* Cd₂SeTe(110)–Lu₅Si₃ interface: ML-r2SCAN meta-GGA areal energy density of the interface -0.73 J/m²
* BaCeN2 (space group Imma): ML-HSE06 hybrid DFT ε_∞ 7.80
* Hf₄AgAuN₂ (space group Amm2, #38): ML-r2SCAN meta-GGA compression modulus 179 GPa
* Dy(OK)₃ (space group P6₃/m, #176): ML-r²SCANh (remark: without LO-TO splitting) highest phonon wavenumber at q = 0 (without LO–TO splitting) 564 cm^-1
* In3Ag3Te3Os2Se7 (space group C2), Pt on Te's site: ML-r²SCAN with HSE06 band edges (remark: further charges may be stable) acceptor ionization energy (0/-1) 0.63 eV
* Ba₂SrO₃ (space group Immm, #71), Sm_Ba: ML-HSE06 hybrid DFT (remark: further charges may be stable; 4f levels left out) (+1/0) level relative to the valence band maximum 3.59 eV
* AlN (space group F4̄3m, #216), (110) slab: ML-r²SCAN+rVV10 ionization potential 5.92 eV
* P4/mmm CoPt(001) on F-43m BeTe(110): ML-r²SCAN+rVV10 with HSE06 band edges (remark: this method failed a lab check) electron barrier height 1.36 eV